Machine-learning estimates, not calculations

Fm-3m BaTe(100) on Cmcm CaSO4(010) by surrogate r2SCAN+rVV10 -> work of separation 0.61 J/m²
Sc(0001)/TaN-terminated TaN(10−11) (tungsten carbide type) stack by surrogate r2SCAN+rVV10 (remark: this method has passed no lab check, and failed one on pairs that react) -> work of separation 4.17 J/m²
Pm-3m TiRe(110) grown on Fm-3m K2Pt(110) by surrogate r2SCAN+rVV10 (remark: this method failed a lab check: work of separation) -> work of separation 2 J/m²
Pm-3m Ca3PN(100) on I4/mmm Ca4Bi2O(001) by surrogate r2SCAN+rVV10 -> work of separation 0.99 J/m²
P6_3/mmc Zr(0001) grown on Pm-3m NbIr3(100) by surrogate r2SCAN+rVV10 -> work of separation 6.2 J/m²
Pm-3m TiIr3(100) grown on Pnma TiB(001) by surrogate r2SCAN+rVV10 -> work of separation 5.62 J/m²
Pnnm Pd2B(010) grown on P6_3/mmc Ho(10-11) by surrogate r2SCAN+rVV10 -> work of separation 3.85 J/m²
Fd-3m La2Hf2O7(110) grown on Immm Na2PtO2(001) by surrogate r2SCAN+rVV10 -> work of separation 0.75 J/m²
Cmcm ZrSi2(001) grown on Fd-3m Ge(100) by surrogate r2SCAN+rVV10 (remark: this method failed a lab check: work of separation) -> work of separation 1.61 J/m²
Pm-3m FeRh(100) grown on I-42m Cu2ZnGeS4(001) by surrogate r2SCAN+rVV10 (remark: this method failed a lab check: work of separation) -> work of separation 2.62 J/m²
Pnma BaCu2Se2(001) grown on Fm-3m Li2Te(111) by surrogate r2SCAN+rVV10 -> work of separation 0.53 J/m²
Fd-3m TiW(100) [bcc (100)] on P21/m HfTe3(001) by surrogate r2SCAN+rVV10 -> work of separation 2.15 J/m²
Fm-3m Cu(111) grown on Fm-3m NdTe(100) by surrogate r2SCAN+rVV10 -> work of separation 1.59 J/m²
Fm-3m Cu(111) grown on Fm-3m BaF2(110) by surrogate r2SCAN+rVV10 (remark: this method failed a lab check: work of separation) -> work of separation 0.36 J/m²
P6_3/mmc WS2(0001) grown on P-3m1 Ac2O3(0001) by surrogate r2SCAN+rVV10 -> work of separation 0.83 J/m²
Pm-3m HfRu(110) grown on Pm-3m SrTl(100) by surrogate r2SCAN+rVV10 -> work of separation 2.23 J/m²
Pm-3m Ti3AlC(100) grown on F-43m AlP(110) by surrogate r2SCAN+rVV10 (remark: this method failed a lab check: work of separation) -> work of separation 1.88 J/m²
P6_3/mmc CaIn2P2(10-10) grown on Cmc2_1 BaZnF4(010) by surrogate r2SCAN+rVV10 -> work of separation 0.44 J/m²
Zr(0001) on W2C(101) (ζ-Fe2N structure) by surrogate r2SCAN+rVV10 (remark: this method has passed no lab check, and failed one on pairs that react) -> work of separation 4.76 J/m²
P63/mmc Mg(0001) on P4/mmm CuAu(101) by surrogate r2SCAN+rVV10 -> work of separation 2.36 J/m²
Pm-3m LuPd(111) on R-3m Y2C(0001) by surrogate r2SCAN+rVV10 -> work of separation 2.36 J/m²
Fm-3m CaF2(111) on I4/mmm K2MgH4(001) by surrogate r2SCAN+rVV10 -> work of separation 0.25 J/m²
P6/mmm CoSn(20-21) grown on P6_3/mmc Ti2AlC(0001) by surrogate r2SCAN+rVV10 -> work of separation 3.94 J/m²
Im-3m W(110) on C2/c Y2MoO6(110) by surrogate r2SCAN+rVV10 (remark: this method failed a lab check: work of separation) -> work of separation 2.07 J/m²